ordered Ba$_{1.5}$Ca$_{1.5}$Zn$_{0.5}$Cd$_{0.5}$F$_{8}$ (space group No. 35) by ML-r²SCAN -> effective hole mass 14 m_e
Y$_{7}$GeCl$_{12}$ (space group No. 144) by ML-r²SCAN+rVV10 -> effective hole mass 4 m_e
cubic BaKF3 (space group #221) by ML-r²SCAN -> effective hole mass 2.7 m_e
cadmium chromium tin fluoride (CdCrSnF$_{6}$) (space group No. 9) by ML-r²SCAN+U -> effective hole mass 22 m_e
BiGaTeBr$_{4}$ (space group No. 82) by ML-r²SCAN+rVV10 -> effective hole mass 5 m_e
NaCeP$_{2}$Se$_{6}$ (space group No. 14) by ML-r²SCAN+rVV10 -> effective hole mass 16 m_e
In$_{2}$Se$_{2}$Te (space group No. 109) by ML-r²SCAN+rVV10 -> effective hole mass 1.3 m_e
MgCd3O4 (space group Cmmm) by ML-r²SCAN -> effective hole mass 0.9 m_e
beryllium titanate (BeTiO$_{3}$) (space group No. 82) by ML-r²SCAN -> effective hole mass 2.9 m_e
Zn$_{2}$GaSbN$_{4}$ (space group No. 6) by ML-r²SCAN+rVV10 -> effective hole mass 1.0 m_e
HgZn$_{2}$Se$_{2}$S (space group No. 58) by ML-r²SCAN+rVV10, without spin-orbit coupling, averaged at 300 K, over all directions -> ⟨m$_{h}$*⟩ 0.7 m_e
HfTa(PO$_{4}$)$_{3}$ (space group No. 161) by ML-r²SCAN -> effective hole mass 6 m_e
Ag$_{3}$Fe$_{2}$(PO$_{4}$)$_{3}$ (space group No. 15) by ML-r²SCAN+U -> effective hole mass 9 m_e
Ca8Ni4MoBr6O12 (space group Pbcn) by ML-r²SCAN+rVV10 -> effective hole mass 2.6 m_e
BaLaAlP$_{2}$S$_{7}$ (space group No. 14) by ML-r²SCAN -> effective hole mass 2.4 m_e
Ca$_{8}$H$_{8}$C$_{3}$I$_{2}$N$_{12}$ (space group No. 1) by ML-r²SCAN+rVV10 -> effective hole mass 5 m_e
Ta2VSe3O3 (space group P1) by ML-r²SCAN+U -> effective hole mass 5 m_e
Mg$_{2}$Al$_{2}$Te$_{2}$S$_{3}$ (space group No. 164) by ML-r²SCAN+rVV10 -> effective hole mass 1.3 m_e
AgInSe2 (space group I-42d) by ML-r²SCAN+rVV10, averaged at 300 K -> ⟨m$_{h}$*⟩ 0.6 m_e
Ba$_{2}$CrO$_{3}$F (space group No. 129) by ML-r²SCAN+U -> effective hole mass 5 m_e
In$_{3}$SeBr$_{7}$ (space group No. 156) by ML-r²SCAN+rVV10 -> effective hole mass 4 m_e
LiCa$_{2}$Si$_{6}$SN$_{6}$ (space group No. 13) by ML-r²SCAN -> effective hole mass 1.1 m_e
ordered Na$_{0.5}$Li$_{0.5}$Br$_{0.5}$Cl$_{0.5}$ (space group No. 160) by ML-r²SCAN -> effective hole mass 2.1 m_e
Hf$_{4}$Ti$_{3}$Si$_{3}$Ge$_{2}$O$_{24}$ (space group No. 33) by ML-r²SCAN -> effective hole mass 8 m_e
SiAs$_{2}$S$_{5}$ (space group No. 173) by ML-r²SCAN+rVV10 -> effective hole mass 2.0 m_e
potassium gadolinium nitride (K$_{3}$GdN$_{2}$) (space group No. 72) by ML-r²SCAN+rVV10 -> effective hole mass 2.1 m_e
thallium yttrium magnesium fluoride (TlYMg$_{2}$F$_{8}$) (space group No. 97) by ML-r²SCAN -> effective hole mass 3.1 m_e
copper gold fluoride (CuAuF$_{6}$) (space group No. 148) by ML-r²SCAN -> effective hole mass 0.7 m_e
Ba$_{4}$Na$_{3}$Li$_{2}$AsP$_{4}$ (space group No. 194) by ML-r²SCAN+rVV10 -> effective hole mass 0.8 m_e
cadmium tin oxide (Cd$_{2}$Sn$_{3}$O$_{8}$) (space group No. 12) by ML-r²SCAN -> effective hole mass 2.9 m_e
LaAsH (space group No. 160) by ML-r²SCAN -> effective hole mass 0.5 m_e
HgSeS3 (space group P31) by ML-HSE06 with spin-orbit coupling where it matters, averaged at 300 K, over all directions -> direction-averaged hole mass from HSE06 1.5 m_e